Task: estimate the ML-r2SCAN+rVV10 result for Rb4SeS3 (Cmmm).
Answer: CBM effective mass 0.7 mₑ

Task: estimate the ML-r²SCAN result for K24V6Ir2O33 (P4_2/mcm).
Answer: CBM effective mass 23 mₑ

Q: What does ML-r2SCAN+rVV10 give for Ca5H10 (P2_1/c)?
A: The CBM effective mass is 0.7 mₑ.

Q: What does ML-HSE06 with spin-orbit coupling where it matters give for Rb2GeBr4 (I4/mmm) (carriers: both)?
A: The CBM effective mass is 0.24 mₑ.

Q: What does ML-r2SCAN+rVV10 give for Al5Nb3O12 (Cmcm)?
A: The CBM effective mass is 3 mₑ.

Q: What does ML-r2SCAN+rVV10 give for KTlAg2I4 (I222)?
A: The CBM effective mass is 0.7 mₑ.

Q: What does ML-r2SCAN+U give for CaCr(SeO4)2 (P4_2nm)?
A: The CBM effective mass is 8 mₑ.

Q: What does ML-r2SCAN+U give for Ca2MnHfO6 (Fm-3m)?
A: The CBM effective mass is 0.7 mₑ.

Task: estimate the ML-r2SCAN+rVV10 result for C26H38N6Se2 (P-1).
Answer: CBM effective mass 5 mₑ

Q: What does ML-r²SCAN give for K2Li12Te7 (P-3)?
A: The CBM effective mass is 0.6 mₑ.

Q: What does ML-r2SCAN+rVV10 give for Rb2BaI2Cl2 (I4/mmm)?
A: The CBM effective mass is 0.5 mₑ.

Task: estimate the ML-r²SCAN result for Sr4CeTh2ZrN8 (P-1).
Answer: CBM effective mass 2.7 mₑ

Q: What does ML-r2SCAN+rVV10 give for RbCaMgBr5 (Immm)?
A: The CBM effective mass is 0.4 mₑ.

Q: What does ML-r2SCAN+rVV10 give for RbCrP2Se6Te (C2)?
A: The CBM effective mass is 1.9 mₑ.

Task: estimate the ML-r2SCAN+rVV10 result for CuWF8 (P2_1).
Answer: CBM effective mass 22 mₑ

Q: What does ML-HSE06 with spin-orbit coupling where it matters, over all directions give for Ba2Ge3TiO10 (P2_1) (carriers: electrons)?
A: The CBM effective mass is 2.2 mₑ.